Rough figures, taken from calculations and perturbed at random

Compound & Symmetry & Case & Functional & Remark & Result \\
\hline
α-quartz SiO2 & - & H interstitial beside Zr in place of one Si atom & approximate HSE06 & - & +1/-1 charge-state transition energy above the VBM 4.81 eV \\
diamond cubic Si & Fd-3m & 1NN complex of As on the Si sublattice with a single In atom replacing Si & approximate HSE06 & - & binding energy for As_Si(+1) + In_Si(-1) → As_Si–In_Si(0) 0.71 eV \\
TaC & Fm-3m & Cu_Ta-V_Ta pair, rock-salt & approximate r2SCAN & - & activation energy for migration (in all three dimensions) 4.13 eV \\
rock-salt MgO & - & Ga substituting for Mg paired with N at a site normally held by O at nearest-neighbour distance & approximate HSE06 & - & association energy for Ga_Mg(+1) + N_O(0) → Ga_Mg–N_O(+1) 0.6 eV \\
Hf0.5Zr0.5O2 in hafnia's polar orthorhombic form, with Hf and Zr in alternate (001) planes & - & La on the Zr sublattice and W on the Hf sublattice side by side & approximate HSE06 & - & transition level above valence band (0/-1) 4.12 eV \\
4H-SiC & P63mc & nearest-neighbor pair of interstitial fluorine and substitutional sulfur on the carbon sublattice & approximate HSE06 & - & thermodynamic charge transition level (+1/0) from the valence band 3.09 eV \\
wurtzite AlN & - & O at a site normally held by N and one S atom in place of a host N atom on neighbouring sites & approximate HSE06 & - & binding energy, neutral complex from neutral partners 1.1 eV \\
baddeleyite-type HfO2 & - & complex of barium substituting for hafnium and a tantalum atom occupying a hafnium site & approximate HSE06 & the host may rearrange around Ba_Hf–Ta_Hf(+2); a lower state of Ba_Hf–Ta_Hf(+2) may be missing; the host may rearrange around Ba_Hf(+1); a lower state of Ba_Hf(+1) may be missing & binding energy (positive if they attract) (Ba_Hf(+1) + Ta_Hf(+1) → Ba_Hf–Ta_Hf(+2)) 0.13 eV \\